ScPdInZn (F-43m); ML-DFT-r2SCAN; v<sub>t</sub> 2.0 km s⁻¹
Pb<sub>3</sub>MnSr<sub>6</sub>O<sub>14</sub> (C2/m); ML-DFT-r2SCAN; α<sub>e</sub> 1.8